1. BaSnO3/CaTi0.75Ge0.25O3 on BiScO3(001): an ML model of a dielectric-dependent hybrid+SOC (remark: this method failed a lab check) valence-band offset (BaSnO3 minus CaTi0.75Ge0.25O3) -0.68 eV
2. NiNbF10 [P-1]: ML-r2SCAN+rVV10 effective mass of electrons 12.2 mₑ
3. α-FeSi2 in contact with ZnO(000-1): ML-DFT-r2SCAN interfacial energy σ -2.12 J m-2
4. orthorhombic Sr5Pd2Al3 [Cmcm, #63]: ML-DFT-r2SCAN electron-phonon resistivity at 300 K 83 uOhm cm
5. Tl2Sb2Rh3O10 [R-3], (0001) surface: ML-RPBE RPBE-calculated adsorption energy E_ads for OOH 4.80 eV
6. tetragonal Pr2Sn2O5S2 [I4/mmm, #139]: ML-HSE06, on the structure from r2SCANh optical dielectric constant ε_∞ calculated with HSE06 4.68
7. rhombohedral AgIrO3 [R-3, #148]: ML-DFT-r2SCAN formation energy -0.56 eV per atom
8. crystalline Ru3Hf/a-ZrO2 stack: ML-DFT-r2SCAN (remark: a learned potential made the glass) W_sep (unrelaxed) 3.47 J m-2
9. monoclinic Sc6SiSb2 [P2, #3]: ML-DFT-r2SCAN plasma energy 1.47 eV
10. hexagonal BTa7O19 [P-6c2, #188], neutral v_{Ta}, Ta-rich: ML-DFT-r2SCAN E_form 15.23 eV
11. Hf2Ni on Si(001), with segregated Bi: ML-r2SCAN with HSE06 band edges (remark: this method failed a lab check) n-SBH 0.34 eV
12. non-crystalline Ge53Sb18Te29: ML-r2SCAN+rVV10 (remark: a learned potential made the glass) formation energy per atom 0.11 eV per atom
13. ZrAl3(001)/AlSb(100) interface: ML-r2SCAN+rVV10 with HSE06 band edges (remark: this method failed a lab check) n-SBH 1.16 eV
14. amorphous Mg49B51: ML-DFT-r2SCAN (remark: a learned potential made the glass; the modulus is about 15% above a fully relaxed glass's) modulus of elasticity 80 GPa
15. PdMg6FeO8 [P4/mmm]: ML-DFT-HSE06 predicted E_gap 0.14 eV
16. Sn3Re/a-Al2O3 stack: ML-DFT-r2SCAN (remark: a learned potential made the glass) W_sep (unrelaxed) 0.36 J m-2
17. interface of InxGa1−xAs (x = 0.5) with MgS, strained to In0.375Ga0.625As (001): ML-HSE06+SOC (remark: this method failed a lab check) valence-band offset (In0.5Ga0.5As minus MgS) 2.33 eV
18. silicon tantalum oxynitride glass (Ta/(Si+Ta) = 0.37, N/(N+O) = 0.32): an ML model of a learned potential mass per unit volume 4.58 g/cm³
19. orthorhombic ZnCrCoNi15Pt2 [Pnma, #62]: ML-DFT-r2SCAN plasma energy 3.64 eV
20. triclinic Mg4BiTe4P [P-1, #2]: ML-r2SCAN+rVV10 direction-averaged phonon thermal conductivity of the isotopically pure crystal at 300 K from the Boltzmann transport equation with r2SCAN 1.45 W/(m·K)
21. La2Si [I4/mcm], neutral La vacancy, La-rich: ML-DFT-r2SCAN E_form 1.77 eV
22. trigonal Ba3Al2TiO8 [P-3m1, #164]: ML-DFT-r2SCAN effective mass of electrons 3.5 mₑ
23. cubic Ru [Pm-3n, #223], dilute Si impurity: ML-DFT-r2SCAN solution enthalpy referenced to the pure solute element -0.73 eV
24. monoclinic BiRhRuO6 [P21/m, #11], (31-1) surface: ML-DFT-r2SCAN vacuum work function 5.76 eV